Machine-learning estimates, not calculations

When Mg on Si's site next to W on Si's site in 4H-SiC is calculated with surrogate HSE06, the binding energy for E_F pinned at the valence band's top is 0.28 eV.
When Si substituting for O as a nearest neighbour of a single Be interstitial in polar orthorhombic HfO2 [Pca21] is calculated with ML-predicted HSE06, the complex binding energy, Si_O(+6) + Be_i(+2) → Si_O–Be_i(+8) is -1.68 eV.
We ran ML-predicted HSE06 on Cu on Zr's site next to interstitial O in monoclinic ZrO2 [P21/c] and found that its energy released by the reaction Cu_Zr(-1) + O_i(+2) → Cu_Zr–O_i(+1) is 1.66 eV.
When a single Mn interstitial paired with the H_i defect at nearest-neighbour distance in β-Ga2O3 [C2/m] is calculated with surrogate HSE06, the energy released by the reaction H_i(+1) + Mn_i(+3) → H_i–Mn_i(+4) is -0.87 eV.
We ran ML-predicted HSE06 on one Sr atom in place of a host Al atom in the first coordination shell of Sr on the Al sublattice in α-Al2O3 [R-3c] (remark: shallow levels aren't counted) and found that its transition level above valence band (-1/-2) is 1.94 eV.